Approximate values: calculated results with some random noise added.

According to approximate HSE06 hybrid DFT, the metastable transition level ε(5+/4+) measured down from the CBM for a C dopant on an O site adjacent to an In dopant on a Hf site in baddeleyite-type hafnium dioxide (remark: the host may rearrange around C_O–In_Hf(+5)) equals 2.9 eV.
Method: approximate r2SCAN+rVV10 with HSE06 band edges; property: barrier height for electrons going from ZnPS$_3$ to antimonene; structure: an antimonene/ZnPS$_3$ van der Waals heterostructure; value: -0.73 eV.
Method: approximate HSE06 hybrid DFT; property: transition level ε(+/-) measured from the VBM; structure: a vacancy of O next to interstitial H in monoclinic HfO2 (P21/c) (remark: the atom fills the vacancy); value: about 4.8 eV.
What does approximate r2SCAN+rVV10 with HSE06 band edges give for the barrier height for electrons going from Ca$_2$Ta$_2$O$_7$ to BaSnO$_3$ of Pm-3m BaSnO3(110) on Fd-3m Ca2Ta2O7(110)? about -2.66 eV.
In this work, the barrier height for holes going from ZrSeS to PtSSe for a PtSSe/ZrSeS van der Waals heterostructure (remark: this method failed a lab check: barrier for holes) at the approximate r2SCAN+rVV10 with HSE06 band edges level is 0.13 eV.
The pairing energy for neutral defects (positive = bound) for a Ge dopant on an Y site adjacent to a Si dopant on an Y site in C-type yttrium(III) oxide, according to approximate HSE06 hybrid DFT, is 3.00 eV.
The entry for rhombohedral indium monoselenide (0001) covered by trigonal calcium iodide (0001) records the approximate r2SCAN+rVV10 with HSE06 band edges barrier height for electrons going from InSe to CaI$_2$ as 2.29 eV.
Approximate r2SCAN meta-GGA 3D migration energy barrier E$_m$ for In-vacancy-assisted migration of In-site Ga in bixbyite indium sesquioxide (charge state -3): 2.36 eV.
With exchange and correlation described by approximate HSE06 hybrid DFT, the transition level ε(-/2-) measured down from the CBM for a Ga dopant on a Sn site adjacent to a Ga dopant on a Sn site in tetragonal rutile stannic oxide is about 1.4 eV.
With approximate r2SCAN meta-GGA, the three-dimensional diffusion barrier (upper limit) for interstitial Cr ($\mathrm{Cr_{i}}$) diffusion in wurtzite aluminum nitride (charge state 0) (remark: At the highest saddle the closed shell isn't the lowest electronic state; If the spin changes on the way, to 4 unpaired electrons, the barrier in r2SCAN could be as low as 1.31 eV; If the spin changes on the way, to 4 unpaired electrons, the barrier in HSE06 could be as low as 1.23 eV; If the spin changes on the way, to 2 unpaired electrons, the barrier in r2SCAN in the smaller cell could be as low as 1.58 eV) is about 3.3 eV.
Property: unrelaxed W$_{sep}$; system: monolayer MoSSe (S side down) on NbS2; approximate r2SCAN+rVV10 value: about 0.30 J m-2.
